Estimates, from a fitted model

Columns: ML-estimated total thermal conductivity [W/(m K)]; ML-estimated Debye temperature [kelvins]
MnCoBi: 9.7 240
LiEu0.96Ba0.04S2: 2.40 281
Sr5Al2Bi6: 0.83 163
Co3PdPt4S8: 9.3 291
NaMgZn: 48.4 272
CeTl3Cu4: 19.4 194
Y2SiTe5: 0.97 193
NaZnMnF7: 1.64 336
MgGa2SiS6 (R3, rhombohedral): 1.58 321
Bi2MgS4 (R-3m, rhombohedral): 1.08 216
InN0.94C0.06: 32.3 389
Ga5O12Yb3: 5.9 507
Ca5Al2P6: 2.36 409
Mg2Ge0.85Si0.15: 4.01 492
Dy4In6Si3Se15S6: 0.66 211
Sn3As4: 12.5 237